Machine-learning estimates for materials that may not exist (not first-principles results)

CaZr2Al in Cmcm by ML-r²SCAN -> bulk modulus B_0 55 GPa
orthorhombic AlTm3O6 in Cmc21, orthorhombic by ML-r²SCAN -> bulk modulus B_0 167 GPa